1. cubic CuI (111)A/cubic CdS (111)A stack, fit 2: ML-r2SCAN+rVV10 with HSE06 band edges valence-band edge of CuI above that of CdS 1.30 eV
2. rhombohedral SrCN2 (01-12)/tetragonal HfO2 (001) stack: ML-r2SCAN+rVV10 with HSE06 band edges valence-band edge of SrCN2 above that of HfO2 1.72 eV
3. cubic InP (110)/tetragonal CuInS2 (101) stack: ML-r2SCAN+rVV10 with HSE06 band edges valence-band edge of InP above that of CuInS2 -0.07 eV
4. aragonite-type LaBO3 (011)/tetragonal ScVO4 (101) stack: ML-r2SCAN+rVV10 with HSE06 band edges valence-band edge of LaBO3 above that of ScVO4 0.13 eV
5. rhombohedral BaTiF6 (11-20)/monoclinic BiO2 (001) stack, fit 2: ML-r2SCAN+rVV10 with HSE06 band edges valence-band edge of BaTiF6 above that of BiO2 -3.03 eV
6. F-43m CdSe(100) on Fm-3m MnO(100): ML-r2SCAN+rVV10 with HSE06 band edges valence-band edge of CdSe above that of MnO 0.04 eV
7. P42/mnm TiO2(110) on Pnma GeSe(100): ML-r2SCAN+rVV10 with HSE06 band edges valence-band edge of TiO2 above that of GeSe -2.80 eV
8. β-SiB3 (110)/fluorite CaF2 (110) stack: ML-r2SCAN+rVV10 with HSE06 band edges valence-band edge of SiB3 above that of CaF2 5.65 eV